compound  symmetry  system  theory  remark  midgap formation energy [eV]
Li2CaGeO4  I-42m  interstitial H, in the growth that favours it most  ML-r2SCAN with HSE06 band edges  further charges may be stable  1.28
BiCuW2O8 (bismuth copper tungsten oxide)  P-1, triclinic  point defect Y_Cu, in the growth that favours it most  ML-r2SCAN with HSE06 band edges  further charges may be stable  2.28
defect chalcopyrite Al2ZnTe4  -  point defect V_Te, in the growth that favours it most  ML-r2SCAN+rVV10 with HSE06 band edges  further charges may be stable  2.27
Zn3ScCoO6 (zinc scandium cobalt oxide)  R3m, rhombohedral  point defect Fe_Co, in the growth that favours it most  ML-r2SCAN with HSE06 band edges  further charges may be stable  0.17